Rough figures, taken from calculations and perturbed at random

[approximate HSE06 hybrid DFT] m-HfO2, Ta on the Hf site (Ta_Hf): donor level (0/1+) above Ev = 4.47 eV